Calculated results with some random noise added

formula  system  theory  remark  result
polar orthorhombic HfO2  vacancy of Hf next to interstitial H  approximate HSE06  the host may rearrange around v_Hf–H_i(0); v_Hf(0) can rearrange into a lower defect; the host may rearrange around v_Hf(0); v_Hf can rearrange into a lower defect  neutral binding energy 5.52 eV
4H-SiC  P_Si-V_Si pair  approximate HSE06  P_Si–v_Si can rearrange into a lower defect; v_Si(-4) may not be converged; v_Si can rearrange into a lower defect  defect-pair binding energy for P_Si(+1) + v_Si(-4) → P_Si–v_Si(-3) 2.26 eV
Hf0.5Zr0.5O2 in hafnia's polar orthorhombic form, with Hf and Zr in alternate (001) planes  vacancy of O next to a vacancy of O  approximate HSE06  -  binding energy of the -4 complex 0.06 eV